Estimates for ideal, clean interfaces

## Be (10$\bar{1}$0) (P6$_{3}$/mmc)/ZnP$_{2}$ (001) (P4$_{3}$2$_{1}$2)
estimated r²SCAN+rVV10 results
remark: this method failed a lab check: work of separation
work of separation: 1.31 J/m²

## LiGa (111) (Fd$\bar{3}$m)/Dy (10$\bar{1}$0) (P6$_{3}$/mmc)
estimated r²SCAN+rVV10 results
work of separation: 1.7 J/m²

## HfSe$_{3}$ (001) (P2$_{1}$/m)/BiO$_{2}$ (100) (C2/c)
estimated r²SCAN+rVV10 results
work of separation: 0.23 J/m²

## interface between Ca (001) and B-ended rhombohedral MoB2-structured MoB$_{2}$ (0001)
estimated r²SCAN+rVV10 results
remark: this method has passed no lab check, and failed one on pairs that react
work of separation: 2.96 J/m²

## interface between Sr (111) and Sc-ended aluminium diboride-structured ScB$_{2}$ (0001)
estimated r²SCAN+rVV10 results
remark: this method has passed no lab check, and failed one on pairs that react
work of separation: 1.39 J/m²

## interface between Ce (111) and rock salt-structured SrO (110)
estimated r²SCAN+rVV10 results
remark: this method failed a lab check: a work of adhesion's change between two substrates
work of separation: 1.83 J/m²

## Zr$_{3}$Te (101) (I$\bar{4}$)/Pa (110) (I4/mmm)
estimated r²SCAN+rVV10 results
work of separation: 2.85 J/m²

## Fm-3m InTe(100) on F-43m BAs(100)
estimated r²SCAN+rVV10 results
remark: this method failed a lab check: work of separation
work of separation: 0.88 J/m²

## ScAl$_{3}$ (100) (Pm$\bar{3}$m)/Pd$_{4}$Se (110) (P$\bar{4}$2$_{1}$c)
estimated r²SCAN+rVV10 results
work of separation: 4.87 J/m²

## Pm-3m SrHg(110) on Fd-3m YPt2(110)
estimated r²SCAN+rVV10 results
work of separation: 2.42 J/m²

## Fe (100) (Im$\bar{3}$m)/SnO (001) (P4/nmm)
estimated r²SCAN+rVV10 results
remark: this method failed a lab check: work of separation
work of separation: 1.37 J/m²

## Sr$_{2}$Sn (001) (Pnma)/PbClF (001) (P4/nmm)
estimated r²SCAN+rVV10 results
work of separation: 0.71 J/m²

## TaN (100) (Fm$\bar{3}$m)/Ba$_{2}$CaWO$_{6}$ (110) (I4/m)
estimated r²SCAN+rVV10 results
remark: this method failed a lab check: work of separation
work of separation: 2 J/m²

## P63/mmc Mg(0001) on P63/mmc Be(10-10)
estimated r²SCAN+rVV10 results
work of separation: 1.93 J/m²

## R-3 La4Ti3O12(10-14) on Cmcm InPO4(011)
estimated r²SCAN+rVV10 results
work of separation: 1.61 J/m²

## Cmcm BaPd(010) on P-3m1 SrMg2Sb2(10-11)
estimated r²SCAN+rVV10 results
remark: this method failed a lab check: work of separation
work of separation: 0.8 J/m²

## Rb$_{2}$O (111) (Fm$\bar{3}$m)/SrMg$_{2}$Sb$_{2}$ (0001) (P$\bar{3}$m1)
estimated r²SCAN+rVV10 results
work of separation: 1.27 J/m²

## Dy (10$\bar{1}$0) (P6$_{3}$/mmc)/BaSnO$_{3}$ (110) (Pm$\bar{3}$m)
estimated r²SCAN+rVV10 results
remark: this method failed a lab check: work of separation
work of separation: 3.53 J/m²

## RuO$_{2}$ (100) (P4$_{2}$/mnm)/HfRu (100) (Pm$\bar{3}$m)
estimated r²SCAN+rVV10 results
work of separation: 5.29 J/m²

## ThRh$_{3}$ (100) (Pm$\bar{3}$m)/SrZn$_{2}$As$_{2}$ (10$\bar{1}$1) (P$\bar{3}$m1)
estimated r²SCAN+rVV10 results
remark: this method failed a lab check: work of separation
work of separation: 3.03 J/m²

## interface between Ti (0001) and Ti-ended 211 MAX-structured Ti$_{2}$AlC (0001)
estimated r²SCAN+rVV10 results
remark: this method has passed no lab check, and failed one on pairs that react
work of separation: 4.25 J/m²

## Pm-3m NbIr3(100) on P63/mmc V2AlC(0001)
estimated r²SCAN+rVV10 results
work of separation: 6.22 J/m²

## MgSe$_{2}$ (100) (Pa$\bar{3}$)/Cu$_{2}$CdSnTe$_{4}$ (001) (I$\bar{4}$2m)
estimated r²SCAN+rVV10 results
work of separation: 0.56 J/m²

## Fm-3m HfO2(111) on Fm-3m Rb2Te(110)
estimated r²SCAN+rVV10 results
work of separation: 0.53 J/m²

## ZrB$_{12}$ (100) (Fm$\bar{3}$m)/Sb$_{2}$Te (0001) (P$\bar{3}$m1)
estimated r²SCAN+rVV10 results
work of separation: 0.99 J/m²

## Pt$_{2}$Ge$_{3}$ (201) (Pnma)/Mo$_{3}$Al$_{2}$C (100) (P4$_{1}$32)
estimated r²SCAN+rVV10 results
work of separation: 3.09 J/m²

## BaPd (010) (Cmcm)/Rb$_{2}$ZnCl$_{4}$ (010) (Pnma)
estimated r²SCAN+rVV10 results
remark: this method failed a lab check: work of separation
work of separation: 0.23 J/m²

## Pm-3m SmRh(110) on I4/mmm In(001)
estimated r²SCAN+rVV10 results
work of separation: 1.92 J/m²

## Pd$_{2}$B (101) (Pnnm)/ZrW$_{2}$ (110) (Fd$\bar{3}$m)
estimated r²SCAN+rVV10 results
work of separation: 4.55 J/m²

## Ru (0001) (P6$_{3}$/mmc)/ZnO$_{2}$H$_{2}$ (001) (P2$_{1}$2$_{1}$2$_{1}$)
estimated r²SCAN+rVV10 results
remark: this method failed a lab check: work of separation
work of separation: 1.41 J/m²

## Au(001) on Si3N4(0001) (β-silicon nitride structure)
estimated r²SCAN+rVV10 results
remark: this method failed its lab check
work of separation: 1.08 J/m²

## TiGa$_{3}$ (001) (I4/mmm)/HfSiO$_{4}$ (101) (I4$_{1}$/amd)
estimated r²SCAN+rVV10 results
remark: this method failed a lab check: work of separation
work of separation: 1.55 J/m²